Estimated by a model fitted to DFT

1. tetragonal FePt(100) grown on mullite-type Bi2Al4O9(010): surrogate r2SCAN+rVV10 (remark: this method failed a lab check: work of separation) work of separation 0.95 J/m^2
2. R-3m As(0001) on Fm-3m CaTe(100): surrogate r2SCAN+rVV10 (remark: this method failed a lab check: work of separation) work of separation 0.34 J/m^2
3. interface between Ga(010) and Mo2C(110): surrogate r2SCAN+rVV10 (remark: this method has passed no lab check, and failed one on pairs that react) work of separation 3.4 J/m^2
4. body-centered tetragonal In(110) grown on tetragonal Ti5Te4(110): surrogate r2SCAN+rVV10 work of separation 0.67 J/m^2
5. orthorhombic Cr3C2(100) grown on cubic GaAs(110): surrogate r2SCAN+rVV10 (remark: this method failed a lab check: work of separation) work of separation 2.59 J/m^2
6. monoclinic Ni3Sn4(001) grown on cubic Ir3Ge7(100): surrogate r2SCAN+rVV10 work of separation 2.05 J/m^2
7. fcc Ag(110) grown on tetragonal V3B2(100): surrogate r2SCAN+rVV10 work of separation 2.82 J/m^2
8. monoclinic TaSb2(10-1) grown on hexagonal LaGa2(0001): surrogate r2SCAN+rVV10 work of separation 2.22 J/m^2
9. P63/mmc NiSb(10-10) on Pnma ZrPtGe(001): surrogate r2SCAN+rVV10 work of separation 2.02 J/m^2
10. monoclinic LuNbO4(22-1) grown on rhombohedral KPrS2(0001): surrogate r2SCAN+rVV10 work of separation 0.4 J/m^2
11. orthorhombic HfSi2(010) grown on orthorhombic NbB(111): surrogate r2SCAN+rVV10 work of separation 4.48 J/m^2
12. Heusler Co2FeGa(100) grown on cubic MgAl2O4(100): surrogate r2SCAN+rVV10 (remark: this method failed a lab check: work of separation) work of separation 2.43 J/m^2
13. P63/mmc MoSe2(0001) on Fm-3m BaS(100): surrogate r2SCAN+rVV10 work of separation 0.35 J/m^2
14. cubic Pd3Sn(111) grown on cubic CoAl2O4(111): surrogate r2SCAN+rVV10 (remark: this method failed a lab check: work of separation) work of separation 1.33 J/m^2
15. tetragonal BaS3(001) grown on orthorhombic CaSO4(010): surrogate r2SCAN+rVV10 work of separation 0.42 J/m^2
16. rhombohedral GeSb2Te4(0001) grown on trigonal HfSe2(0001): surrogate r2SCAN+rVV10 work of separation 0.23 J/m^2
17. fcc Al(111) grown on orthorhombic Na2S5(001): surrogate r2SCAN+rVV10 (remark: this method failed a lab check: work of separation) work of separation 1.3 J/m^2
18. Fm-3m Ag(110) on Pnma Co2Si(100): surrogate r2SCAN+rVV10 work of separation 2.39 J/m^2
19. interface between Na(110) and LaInO3(100): surrogate r2SCAN+rVV10 (remark: this method failed a lab check: a work of adhesion's change between two substrates) work of separation 1.16 J/m^2
20. C15 YNi2(111) grown on rhombohedral ZnGeO3(0001): surrogate r2SCAN+rVV10 (remark: this method failed a lab check: work of separation) work of separation 3.28 J/m^2
21. hexagonal AuSn(10-11) grown on trigonal Sb2Te(0001): surrogate r2SCAN+rVV10 work of separation 0.73 J/m^2
22. B2 YAg(100) grown on cubic Ni3Ge(110): surrogate r2SCAN+rVV10 work of separation 3.93 J/m^2
23. tetragonal NbAs(001) grown on tetragonal Ta2Ni(110): surrogate r2SCAN+rVV10 work of separation 5.01 J/m^2
24. rhombohedral LaCuO3(01-12) grown on tetragonal YSi2(001): surrogate r2SCAN+rVV10 work of separation 6 J/m^2